Machine-learning estimates, not calculations

platinum(111) on a B-terminated scandium diboride (11−21) substrate by ML-predicted r2SCAN+rVV10 (remark: this method has passed no lab check, and failed one on pairs that react) -> interfacial cleavage energy 5 J/m^2
Pm-3m Ni3Si(110) on Pm-3m LaZn(100) by ML-predicted r2SCAN+rVV10 -> work of separation (WoS) 3.8 J/m^2
AuSn(10-10) deposited on lithium iodide (111) by ML-predicted r2SCAN+rVV10 (remark: this method failed a lab check: work of separation) -> work of separation (WoS) 0.4 J/m^2
titanium hydride (101) deposited on MgPd(110) by ML-predicted r2SCAN+rVV10 -> work of separation (WoS) 1.9 J/m^2
osmium(0001) on a nickel germanide (011) substrate by ML-predicted r2SCAN+rVV10 (remark: this method has passed no lab check, and failed one on pairs that react) -> interfacial cleavage energy 3.1 J/m^2
chromium(100) deposited on ScPt<sub>3</sub>(110) by ML-predicted r2SCAN+rVV10 -> work of separation (WoS) 4.9 J/m^2
R-3m HgIn(10-14) on Pmc21 InGaN2(100) [wurtzite (11-20)] by ML-predicted r2SCAN+rVV10 (remark: this method failed a lab check: work of separation) -> work of separation (WoS) 1.5 J/m^2
P6/mmm YB2(11-20) on Im-3m V(100) by ML-predicted r2SCAN+rVV10 -> work of separation (WoS) 3.4 J/m^2
potassium(110) deposited on MgAl<sub>2</sub>C<sub>2</sub>(0001) by ML-predicted r2SCAN+rVV10 (remark: this method failed a lab check: work of separation) -> work of separation (WoS) 0.3 J/m^2
R3m NiS(11-20) on Cmcm YSi(010) by ML-predicted r2SCAN+rVV10 -> work of separation (WoS) 2.5 J/m^2
strontium(001) on a Si-terminated trimolybdenum silicide (110) substrate by ML-predicted r2SCAN+rVV10 (remark: this method has passed no lab check, and failed one on pairs that react) -> interfacial cleavage energy 2.1 J/m^2
AgMg(110) on a rhenium diboride (11−20) substrate by ML-predicted r2SCAN+rVV10 (remark: this method has passed no lab check, and failed one on pairs that react) -> interfacial cleavage energy 3 J/m^2
dicobalt boride (211) deposited on hafnium nitride (100) by ML-predicted r2SCAN+rVV10 -> work of separation (WoS) 3.5 J/m^2
AlB2-type yttrium disilicide (10-10) deposited on neodymium diselenide (100) by ML-predicted r2SCAN+rVV10 (remark: this method failed a lab check: work of separation) -> work of separation (WoS) 0.6 J/m^2
beryllium sulfide (110) deposited on bismuth stannate (110) by ML-predicted r2SCAN+rVV10 -> work of separation (WoS) 0.6 J/m^2
Cu<sub>3</sub>Al(100) deposited on gallium antimonide (111)B by ML-predicted r2SCAN+rVV10 (remark: this method failed a lab check: work of separation) -> work of separation (WoS) 1.4 J/m^2
Mg(0001) on HfO2(111) (baddeleyite structure) by ML-predicted r2SCAN+rVV10 (remark: this method failed a lab check: a work of adhesion's change between two substrates) -> interfacial cleavage energy 0.8 J/m^2
Gd<sub>2</sub>BiO<sub>2</sub>(001) deposited on beryllium oxide (10-10) by ML-predicted r2SCAN+rVV10 (remark: this method failed a lab check: work of separation) -> work of separation (WoS) 1.6 J/m^2
R-3m PdCoO2(01-12) on F-43m AlSb(110) by ML-predicted r2SCAN+rVV10 (remark: this method failed a lab check: work of separation) -> work of separation (WoS) 1.9 J/m^2
P63/mmc Cr2AlC(0001) on Pm-3m NbIr3(110) by ML-predicted r2SCAN+rVV10 -> work of separation (WoS) 5.6 J/m^2
titanium trialuminide (001) deposited on sodium chloride (100) by ML-predicted r2SCAN+rVV10 (remark: this method failed a lab check: work of separation) -> work of separation (WoS) 0.8 J/m^2
YCu<sub>5</sub>(11-21) deposited on sodium iodide (110) by ML-predicted r2SCAN+rVV10 (remark: this method failed a lab check: work of separation) -> work of separation (WoS) 0.6 J/m^2
La(001) on Y2Si2O7(110) (thortveitite structure) by ML-predicted r2SCAN+rVV10 (remark: this method failed a lab check: a work of adhesion's change between two substrates) -> interfacial cleavage energy 1.2 J/m^2
FeNi(100) deposited on chromium dioxide (110) by ML-predicted r2SCAN+rVV10 -> work of separation (WoS) 2.3 J/m^2
I4/mcm CuAl2(211) on Fm-3m HgPo(110) by ML-predicted r2SCAN+rVV10 -> work of separation (WoS) 1.4 J/m^2
P63/mcm Zr5Ge3(10-10) on P63/mmc Ti2AlC(0001) by ML-predicted r2SCAN+rVV10 -> work of separation (WoS) 4 J/m^2
Sc(0001) on TiSi(001) (FeB structure) by ML-predicted r2SCAN+rVV10 (remark: this method has passed no lab check, and failed one on pairs that react) -> interfacial cleavage energy 3 J/m^2
ditungsten boride (101) deposited on V<sub>3</sub>S(110) by ML-predicted r2SCAN+rVV10 -> work of separation (WoS) 4.7 J/m^2
tantalum(110) on a zinc blende-structured boron nitride (110) substrate by ML-predicted r2SCAN+rVV10 (remark: this method failed its lab check) -> interfacial cleavage energy 3 J/m^2
titanium(0001) on a potassium magnesium fluoride (110) substrate by ML-predicted r2SCAN+rVV10 (remark: this method failed a lab check: a work of adhesion's change between two substrates) -> interfacial cleavage energy 1 J/m^2
yttrium tetraboride (100) deposited on tantalum(111) by ML-predicted r2SCAN+rVV10 -> work of separation (WoS) 3.3 J/m^2
titanium nitride (100) deposited on sodium yttrium sulfide (0001) by ML-predicted r2SCAN+rVV10 (remark: this method failed a lab check: work of separation) -> work of separation (WoS) 0.3 J/m^2